ML-r2SCAN predicts that Sr2PCl (R-3m) has an estimated ∂Eg/∂(ln V) of 1.84 eV.